A fitted model's guesses (not calculations)

At the ML-r²SCAN level, orthorhombic Co$_{4}$ThPr (Pmmm) (remark: without LO-TO splitting) shows a highest Γ-point phonon frequency of 249 cm-1.

According to ML-r2SCAN with HSE06 band edges, interstitial Mg in MgB2O4 (Pbcn) (remark: further charges may be stable) has a (+1/0) level relative to the valence band maximum of 5.65 eV.

According to ML-r2SCAN with HSE06 band edges, Pd on GaN(0001) (remark: this method failed a lab check) has a Schottky barrier height for electrons of 1.47 eV.

According to ML-r²SCAN, the c-BN (001)/ErGa$_{3}$ interface has an areal energy density of the interface of 3.19 J/m2.

At the ML-r2SCAN+U level, monoclinic Bi$_{3}$CrZnMgO$_{8}$ (Cm) (temperature: 300 K) shows an isotopically pure lattice thermal conductivity of 2.71 W/m·K.

According to ML-HSE, ZnGeO2 (R3m) has a predicted bandgap energy of 3.15 eV.

At the ML-r2SCAN+rVV10 level, an InN (10$\bar{1}$0) [P6$_{3}$mc]/Ag (100) [Fm$\bar{3}$m] junction (remark: this method failed a lab check) shows a work per unit area to separate the interface into two free surfaces of 1.70 J/m2.

At the ML-r2SCAN on a learned potential's paths level, V$_{Mg}$ migration in hexagonal Y$_{5}$Ge$_{3}$Mg (P6$_{3}$/mcm) (path: the easiest) shows a migration barrier of 1.02 eV.

At the ML-r²SCAN level, amorphous Si79La21 oxide (remark: a learned potential made the glass) shows a formation energy per atom of -3.09 eV per atom.

According to ML-r²SCAN, melt-quenched amorphous silicon zinc aluminum oxide (Zn/(Si+Zn+Al) = 0.3, Al/(Si+Zn+Al) = 0.13) (remark: a learned potential made the glass) has a static dielectric constant ε$_{0}$ of 6.21.

According to ML-r2SCAN+rVV10, a neutral N vacancy in C8H18N10S2 (P-1) (N-rich) has a formation energy E$_{f}$ of 1.30 eV.

According to ML-HSE, triclinic Hf$_{24}$TeS$_{47}$ (P1) has a predicted bandgap energy of 1.54 eV.

According to ML-RPBE, a (103) slab of tetragonal AlAuW$_{6}$ (P4/mmm) has an adsorption energy of atomic oxygen at the GGA-RPBE level of -1.60 eV.

According to ML-r2SCAN+rVV10, the tin–tellurium anti-site defect pair in monoclinic SnTe (tin telluride) (C2/m) (charge: 0) has an energy cost of swapping two nearby atoms of 1.44 eV.

According to ML-r2SCAN+rVV10 with HSE06 band edges, Rh$_{2}$P (110) [Fm$\bar{3}$m] on a CuGaS$_{2}$ (101) [I$\bar{4}$2d] substrate (remark: this method failed a lab check) has a Schottky barrier height for electrons of 1.25 eV.

According to ML-r2SCAN+rVV10, the (20-25) surface of SnGe4Te5 (R3m) has a surface formation energy of 0.40 J/m2.

At the ML model of a dielectric-dependent hybrid+SOC level, β-Al1.25Ga0.75O3/β-Al0.75In0.5Ga0.75O3 on β-Al2O3(001) (remark: this method failed a lab check) shows a band offset VBM(β-Al$_{1.25}$Ga$_{0.75}$O$_{3}$) − VBM(β-Al$_{0.75}$In$_{0.5}$Ga$_{0.75}$O$_{3}$) of -0.48 eV.

At the ML-r2SCAN+rVV10 level, triclinic C$_{15}$H$_{23}$AlP (P$\bar{1}$) shows an effective mass of electrons of 5.1 m_0.

According to ML-r²SCAN, amorphous ZrO$_{2}$ with a Pt$_{3}$Bi metal gate (remark: a learned potential made the glass; this method failed a lab check) has a WF_eff of 4.58 eV.

At the ML-r2SCAN+rVV10 level, a HfS$_{2}$ (0001) [P$\bar{3}$m1]/CuGaSe$_{2}$ (110) [I$\bar{4}$2d] junction (remark: this method failed a lab check) shows a work per unit area to separate the interface into two free surfaces of 0.23 J/m2.

At the ML-r2SCAN+rVV10 with HSE06 band edges level, As vacancy in Ba2AcPaAs4 (P2/m) (remark: further charges may be stable) shows a (+1/0) level relative to the valence band maximum of 0.63 eV.

According to ML-r²SCAN, trigonal ReTl$_{2}$O$_{5}$ (P321) has a predicted bandgap energy of 2.36 eV.

At the ML-r²SCAN level, the a-SiO$_{2}$/a-HfO$_{2}$ interface with La–Lu oxide interlayer (cation ratio 75:25) (remark: a learned potential made the glass; this method failed a lab check; the HfO2 is largely crystalline) shows a threshold voltage shift of -0.544 V.

At the ML-r2SCAN+rVV10 level, hexagonal MnTlRb$_{2}$Cl$_{6}$ (P$\bar{6}$m2) shows a formation energy from the elements of -1.72 eV per atom.

At the ML-r2SCAN+rVV10 level, melt-quenched amorphous titanium germanium tantalum oxide (Ge/(Ti+Ge+Ta) = 0.16, Ta/(Ti+Ge+Ta) = 0.11) (remark: a learned potential made the glass) shows a modulus of elasticity in tension of 106 GPa.

According to ML-r²SCAN, amorphous SiO2/HfO2 with an oxide layer of 50% Nd and 50% Na, at 10.9×10¹⁴ cations/cm² (remark: a learned potential made the glass; this method failed a lab check; the HfO2 is largely crystalline) has a threshold voltage shift of -1.155 V.

At the ML-r²SCAN level, triclinic KGeTaO$_{5}$ (P$\bar{1}$) (temperature: 300 K) shows an isotopically pure lattice thermal conductivity of 3.17 W/m·K.

At the ML-r²SCAN level, monoclinic Be$_{2}$Ni$_{2}$Ba (Cm) (remark: without LO-TO splitting) shows a highest Γ-point phonon frequency of 583 cm-1.

At the ML-r²SCAN level, melt-quenched amorphous GaScON (24.6 at.% Ga, 16.4 at.% Sc, 53.6 at.% O and 5.3 at.% N) (remark: a learned potential made the glass) shows a predicted bandgap with tail states of 3.13 eV.

According to ML-r2SCAN+rVV10, a dilute Cu impurity in rhombohedral Ag (silver) (R$\bar{3}$m) has an enthalpy of dissolution of the solute from its elemental form of 0.49 eV.

According to ML-r2SCAN+rVV10 with HSE06 band edges, Ta$_{2}$N (10$\bar{1}$0) [P$\bar{3}$1m] on a WO$_{3}$ (001) [P4/nmm] substrate (remark: this method failed a lab check) has a Schottky barrier height for electrons of -0.92 eV.

According to ML-r²SCAN, the zinc–titanium anti-site defect pair in tetragonal Zn$_{3}$Ti$_{2}$ (P4/nmm) (charge: 0) has an energy cost of swapping two nearby atoms of 1.16 eV.